Estimates, from a fitted model

Each compound, then its ML-estimated highest phonon frequency [cm⁻¹]
SeF₄ (selenium tetrafluoride) = 756
Na₃PO₈ = 1109
LuPd₂F₇ (lutetium palladium fluoride) = 587
Cu₄Ta₂O₉ (copper tantalum oxide) = 827
BrOSb [P3m1] = 553
CdTe₂Cl = 212
SnNi₂O₄ (tin nickel oxide) = 693
Ca₂GeW₂Bi₂O₁₃ = 920
K4CdIn4As3P3 = 304
F₂ = 1108
Ba₂In₆Ni₃Hg₂Se₁₆ = 260
La₂CdSnO₆ (lanthanum cadmium tin oxide) [P2₁/c] = 648
ZrIrSe₄ (zirconium iridium selenide) = 261
NaSnBr₅ (sodium tin bromide) = 236
CuAg₅O₄ (copper silver oxide) = 557
InP₀.₂₂Sb₀.₇₈ = 301
ZrSi₂N₄ = 1065
Hf0.9Zr0.1SiO4 = 1022
Li₉SmSb₄ (lithium samarium antimonide) = 383
Pr₁.₉₇Gd₀.₀₃O₃ (praseodymium gadolinium oxide) = 472
AgBrF₆ = 597
Rh0.089Al0.801B2 = 1003
Cl₃H₉O₄Sn = 2900
Na2ReH9 = 1998